Machine-learning estimates, not calculations

The P_O–Va_Al pair in α-aluminum(III) oxide was studied in ML-HSE06 (remark: shallow levels aren't counted), where its (2+/0) defect level above the top of the valence band equals 2.65 eV.
The Fe_Zr–P_O pair in m-zirconium(IV) oxide was studied in ML-predicted HSE06, where its binding energy of the complex for Fermi level in the middle of the gap (> 0 is attractive) equals 1.84 eV.
Interstitial F (Fᵢ) diffusion in wurtzite gallium mononitride [P6₃mc] (+1 charge state) was studied in estimated r²SCAN, where its migration barrier equals 1.69 eV.
Within ML-predicted HSE06, Nb on Ce's site next to Zr on Ce's site in ceria (CeO2) [Fm-3m] is found to have a binding energy of the complex for neutral defects (> 0 is attractive) of 0.23 eV.
The Ca_Si–Mn_Zr pair in zircon-type ZrSiO₄ was studied in ML-estimated HSE06 (remark: shallow levels aren't counted), where its (−/2−) defect level below the bottom of the conduction band equals 4.31 eV.
Within ML-predicted HSE06, the Sc_Ga–Gaᵢ pair in monoclinic gallium sesquioxide is found to have a binding energy of the complex for neutral defects (> 0 is attractive) of 0.22 eV.
The Mg_Zn–Niᵢ pair in zinc-blende ZnTe was studied in ML-predicted HSE06 (remark: shallow levels aren't counted), where its (+/0) defect level above the top of the valence band equals 0.52 eV.
C-vacancy-assisted migration of C-site vanadium in rock-salt tantalum(IV) carbide [Fm3̄m] was studied in estimated r²SCAN, where its migration barrier equals 3.82 eV.
Within estimated HSE06, the Ga_Si–S_Si pair in zinc-blende Si₀.₅Ge₀.₅ (ordered alloy) is found to have a binding energy of the complex for Fermi level at the conduction band minimum (> 0 is attractive) of 0.15 eV.
Within surrogate HSE06, the Al_Hf–Oᵢ pair in HfO₂ (hafnium(IV) oxide) [Pca2₁] is found to have a binding energy of the complex for (Al_Hf-Oᵢ)× from Al_Hf× + Oᵢ× (> 0 is attractive) of 1.07 eV.
Interstitial W (Wᵢ) diffusion in 3C-carborundum [F4̄3m] (+2 charge state) was studied in ML-estimated r²SCAN, where its migration barrier equals 2.2 eV.
The Hᵢ–Naᵢ pair in quartz (silicon(IV) oxide) [P3₂21] was studied in estimated HSE06 (remark: shallow levels aren't counted), where its (2+/0) defect level above the top of the valence band equals 3.68 eV.
O on Te's site next to a vacancy of Te in zinc-blende CdTe [F-43m] was studied in estimated HSE06, where its binding energy of the complex for Fermi level in the middle of the gap (> 0 is attractive) equals 0.24 eV.
Within ML-HSE06, the B_Hf–Cu_Zr pair in ordered Hf₀.₅Zr₀.₅O₂ [Pc] (ordered alloy) (remark: shallow levels aren't counted) is found to have a (+/0) defect level above the top of the valence band of 0.83 eV.
P on O's site next to Y on Zn's site in wurtzite ZnO [P63mc] was studied in ML-predicted HSE06 (remark: shallow levels aren't counted), where its (4+/2+) defect level above the top of the valence band equals 0.05 eV.
S on O's site next to interstitial Mn in rutile GeO2 [P42/mnm] was studied in surrogate HSE06 (remark: shallow levels aren't counted), where its (4+/3+) defect level above the top of the valence band equals 0.42 eV.
Within ML-predicted HSE06, the Ta_In–Y_Ga pair in InGaZnO₄ (indium gallium zinc oxide) [P2/m] (ordered alloy) is found to have a binding energy of the complex for neutral defects (> 0 is attractive) of 0.17 eV.
Within ML-predicted r²SCAN, Ti migration by the interstitial mechanism in Si2N2O [Cmc21] (orthorhombic, charge 0) is found to have a migration barrier of 0.74 eV.
Within ML-estimated HSE06, the Va_N–Crᵢ pair in zinc-blende boron nitride (remark: shallow levels aren't counted) is found to have a (2+/+) defect level below the bottom of the conduction band of 3.75 eV.
Within ML-predicted HSE06, the Sn_Ga–Fᵢ pair in gallium(III) antimonide-I is found to have a binding energy of the complex for Fermi level at the valence band maximum (> 0 is attractive) of 0.13 eV.
As migration by the interstitial mechanism in HfSiO4 [I41/amd] (zircon-type, charge +5) was studied in ML-predicted HSE06, where its migration barrier equals 1.53 eV.
Within ML-predicted HSE06, Si on In's site next to interstitial vanadium (V, which isn't a vacancy) in bixbyite In2O3 [Ia-3] (remark: shallow levels aren't counted) is found to have a (3+/2+) defect level below the bottom of the conduction band of 0.64 eV.
Within ML-HSE06, the Sb_Al–Va_N pair in wurtzite aluminium nitride [P6₃mc] (remark: shallow levels aren't counted) is found to have a (3+/2+) defect level below the bottom of the conduction band of 3.42 eV.
The C_O–Cl_O pair in rutile tin(IV) oxide was studied in surrogate HSE06, where its binding energy of the complex for (C_O-Cl_O)••• from C_O•• + Cl_O• (> 0 is attractive) equals -0.23 eV.
Within ML-estimated HSE06, Mg on C's site next to interstitial Fe in C [Fd-3m] is found to have a binding energy of the complex for (Mg_C-Feᵢ)′ from Mg_C′′ + Feᵢ• (> 0 is attractive) of 3.8 eV.
Ge-vacancy-assisted migration of Ge-site Ni in diamond-cubic germanium [Fd3̄m] (+1 charge state) was studied in surrogate r²SCAN, where its migration barrier equals 0.95 eV.
Within ML-HSE06, the Bi_Si–Crᵢ pair in c-elemental silicon is found to have a binding energy of the complex for (Bi_Si-Crᵢ)• from Bi_Si× + Crᵢ• (> 0 is attractive) of 0.26 eV.
Within estimated r²SCAN, Ca-vacancy-assisted migration of Ca-site Ge in fluorite-type calcium difluoride [Fm3̄m] (neutral) is found to have a migration barrier of 1.99 eV.
Within surrogate r²SCAN, Au migration by the interstitial mechanism in InP [F-43m] (zinc-blende, charge +1) is found to have a migration barrier of 0.65 eV.
The O_Se–Nᵢ pair in zinc-blende ZnSe [F4̄3m] was studied in estimated HSE06, where its binding energy of the complex for neutral defects (> 0 is attractive) equals 0.68 eV.
Within ML-HSE06, interstitial F adjacent to interstitial vanadium in cubic yttrium sesquioxide is found to have a binding energy of the complex for (Fᵢ-vanadiumᵢ)′′ from Fᵢ′ + vanadiumᵢ′ (> 0 is attractive) of 0.02 eV.
S on P's site next to a vacancy of Ga in zinc-blende GaP [F-43m] was studied in ML-HSE06, where its binding energy of the complex for (S_P-Va_Ga)× from S_P• + Va_Ga′ (> 0 is attractive) equals 1.17 eV.